Learned estimates of DFT results for known or invented materials (not simulated directly)

Calculations on Ta2SiCO2F14 (Pm) with ML-HSE06 hybrid DFT yield an estimated bandgap of 7.23 eV.

Calculations on 1L GaSe/Ni(100) with ML-r²SCAN+rVV10 yield an unrelaxed work of separation W_sep of 1.13 J m-2.

With ML-r2SCAN meta-GGA, we obtain for intermetallic Y5AgAl2 (I4/mcm) a free-carrier plasma frequency of 1.82 eV.

With ML-r2SCAN meta-GGA, we obtain for HgAg6Cd2Al6S15 (Pmm2) an ε_s of 9.0.

Calculations on the (011) surface plane of KSCN (Pnma) with an ML model of the study of adsorption in HSE06 (starting from r²SCAN's structures) yield an E_ads(H) from HSE06 of 1.45 eV.

Calculations on a neutral Ni vacancy in MoNiRh2 (Pmmn) (Ni-rich) with ML-r2SCAN meta-GGA yield an energy of formation of 1.90 eV.

With ML-r²SCAN+U and HSE06, we obtain for manganese tin oxide (MnSnO3) (P2/c) a high-frequency relative permittivity of 4.04.

Calculations on CdO(100) [Fm-3m] on Bi2Se3O10(11-1) [C2/c] with ML-r²SCAN+rVV10 (remark: this method failed a lab check) yield a work per unit area to separate the interface into two free surfaces of 0.60 J m-2.

With ML-r2SCAN meta-GGA, we obtain for Ag3Sn on top of GaN(0001) an interfacial energy γ of 1.35 J m-2.

Calculations on cesium thallium platinum oxide (Cs2Tl2PtO6) (C2/m) with ML-r2SCAN meta-GGA yield a CBM effective mass of 0.61 mₑ.

Calculations on Tl in Ir at 650 K with ML-r2SCAN meta-GGA yield a free energy change per solute atom on segregation from the bulk to grain boundaries of -1.13 eV.

Calculations on Y5Rh2Te (I4/mcm) with ML-r2SCAN meta-GGA yield a formation energy from the elements of -0.87 eV atom⁻¹.